{"compound": "Y5PtGa2", "space_group": "Pbam", "method": "ML-r2SCAN meta-GGA", "estimated band gap Eg [eV]": 0.00}
{"compound": "monolayer MoSe2 supported on 1T-TaSe2", "method": "ML-r2SCAN+rVV10 with HSE06 band edges", "remark": "this method failed a lab check", "φBn [eV]": 1.13}
{"compound": "GaN/amorphous Sc2Hf2O7 interface", "method": "ML-r2SCAN with hybrid band edges", "remark": "a learned potential made the glass; this method failed a lab check", "conduction band discontinuity (Sc2Hf2O7 minus GaN) [eV]": 1.80}
{"compound": "amorphous (Nb2O5)0.639(SrO)0.361", "method": "ML-r2SCAN with HSE06's shift", "remark": "a learned potential made the glass; this method failed a lab check", "estimated Tauc band gap [eV]": 4.32}
{"compound": "amorphous Co43Ni42P15", "method": "ML-r2SCAN meta-GGA", "remark": "a learned potential made the glass; the modulus is about 15% above a fully relaxed glass's", "elastic modulus [GPa]": 138}
{"compound": "NdDyTl2P4Se12", "space_group": "#1", "method": "ML-r2SCAN+rVV10", "bulk modulus K [GPa]": 26.9}
{"compound": "Al19CrO30(111) slab", "space_group": "#1", "method": "ML-r2SCAN meta-GGA", "adsorption energy E_ads of H at the r2SCAN level [eV]": -0.27}
{"compound": "Al0.1875Ga0.8125As0.5625Sb0.4375/In0.125Ga0.875As0.6875Sb0.3125 on InP(110)", "method": "ML-HSE06 + SOC", "remark": "this method failed a lab check", "band offset VBM(Al0.1875Ga0.8125As0.5625Sb0.4375) − VBM(In0.125Ga0.875As0.6875Sb0.3125) [eV]": -0.04}
{"compound": "Ga3AlP4", "space_group": "#121", "system": "C at the P position (CP), growth conditions giving the lowest defect formation energy", "method": "ML-r2SCAN with HSE06 band edges", "remark": "further charges may be stable", "formation energy (EF = Eg/2) [eV]": 1.23}
{"compound": "CaSi/ZnO(000-1) contact", "method": "ML-r2SCAN meta-GGA", "energy per unit interface area [J m⁻²]": -3.71}
{"compound": "calcium sulphide (CaS)", "space_group": "#225", "system": "neutral vacancy on the Ca sublattice (VCa), calcium-rich environment", "method": "ML-r2SCAN meta-GGA", "ΔEf [eV]": 7.94}
{"compound": "LiCrW2O8", "space_group": "#15", "method": "ML-HSE06 hybrid DFT", "high-frequency dielectric constant ε∞": 4.65}